We used a machine-learned model to estimate what the named method would give for every value below; these are not calculations or measurements. Some random noise has been added.

Going by surrogate r2SCAN, the interfacial segregation energy for a single Cu interstitial at the boundary between SiGe(001) and a film of Sc (remark: an idealized interface) should be -1.0 eV.
If surrogate r2SCAN is used for Zn substituting for Si at the interface of Si(110) with an overlayer of NbGe2 (remark: an idealized interface), the resulting segregation energy per dopant atom is about -1.9 eV.
The binding energy (neutral pair relative to its separate neutral parts, positive if bound) obtained with surrogate HSE06 for the nearest-neighbour pair of the N_i defect and substitutional Mo on the Ga site in GaN is 1.7 eV.
Property: defect-defect binding energy; system: a substitutional Y atom immediately neighbouring one vanadium atom in an interstitial position in germanium (remark: all defects neutral); surrogate HSE06 value: 1.87 eV.
With the surrogate r2SCAN+rVV10 functional, the work of adhesion (energy per area to part the interface into relaxed surfaces, leaving the impurity where the energy is lower) for Pd(001) deposited over Mn at an areal density of 3.8 nm^-2 on bixbyite-type Y2O3(110) (remark: this method failed a lab check: a work of adhesion's change between two substrates) works out to about 1.6 J/m2.
Estimated pair binding energy (neutral charge states, negative if unbound) for a pair of adjacent defects in Si comprising Pt on the Si sublattice and substitutional Br on the Si site (surrogate HSE06): 2.0 eV.
Result for a layer of Ta(110) on a substrate of ZrN(001) (rock salt structure) with 6.7e14 Cr atoms per square centimetre sandwiched between them (remark: this method has passed no lab check, and failed one on pairs that react), surrogate r2SCAN+rVV10 level, relaxed separation work: about 4.29 J/m2.
With the surrogate HSE06 functional, the pair binding energy (energy of the isolated neutral defects minus that of the neutral pair) for one Mo atom in an interstitial position next to one Be atom in place of a host Ti atom in rutile TiO2 works out to 5.35 eV.
Note that the surrogate r2SCAN bulk-to-interface segregation energy for Co at an interstitial site at the boundary between Ge(110) and a film of CaGe (remark: an idealized interface) is -1.2 eV.
We report the surrogate HSE06 attachment energy (one extra neutral interstitial joining a neutral cluster, positive if bound) for an interstitial Ti atom added to a dopant-vacancy complex of composition Si2V in germanium as 3.8 eV.
For orthorhombic perovskite-type LaGaO3(120) covered first with a sheet density of 4.1e14 C atoms per cm² and then with Sn(100) (remark: this method failed a lab check: a work of adhesion's change between two substrates), the work of adhesion (energy per area to part the interface into relaxed surfaces, leaving the impurity where the energy is lower) expected from surrogate r2SCAN+rVV10 is 0.68 J/m².
In the surrogate r2SCAN description of one Au atom in an interstitial position sitting between the Pd (fcc) film and the Si(111) surface (remark: an idealized interface), the minimum segregation energy (interface minus semiconductor interior, at the most favourable site) is -2.4 eV.
